Formula; Symmetry; Case; Theory; Remark; Result
crystalline IrMo on amorphous Al2O3; -; -; ML-DFT (r2SCAN); a learned potential made the glass; unrelaxed W_sep 2.37 J/m²
Ge2MoO6(110) surface; C2/c; from the bulk band edges; ML-r²SCAN+U; -; ionisation energy 6.15 eV
SrLa5BiS7; P1; Bi migration by the interstitial mechanism, charge: 1, path: the easiest; ML-HSE06 on a learned potential's paths; -; migration barrier E_m 0.58 eV
A15 tungsten; -; Zn in dilute solid solution; ML-DFT (r2SCAN); -; heat of solution with respect to the pure elemental solute 0.99 eV
rhombohedral RhF3 (10-14) grown on tetragonal BiOBr (001); -; -; ML-r²SCAN+rVV10; this method failed a lab check; work of interfacial separation 0.82 J/m²
Sb0.34Te0.55Se0.11 glass; -; -; ML-r²SCAN+rVV10; a learned potential made the glass; per-atom formation energy -0.01 eV per atom
amorphous Ti57Ta23Zr20; -; -; ML-DFT (r2SCAN); a learned potential made the glass; density 7.72 g/cc
monoclinic TaAs2 (20-1) grown on fcc Au (111); -; -; ML-r²SCAN+rVV10; this method failed a lab check; work of interfacial separation 1.85 J/m²